Estimates, from a fitted model

For each compound: ML-estimated ionization energy [electron volts]; ML-estimated melting point [K]
Sr2ZnRe2Sn2O14: 7.71 1421
Ge2.95Sn0.05N4: 7.07 1746
Tl0.6Rb0.4Cl: 6.30 681
Bi0.02Sb1.98Se3: 5.23 876
Cs0.75Rb0.25I (No. 221): 6.07 861
Eu6In3AsP6: 3.58 1549
ordered Al0.5In0.5As: 5.56 1367
DyAgS2: 6.23 1472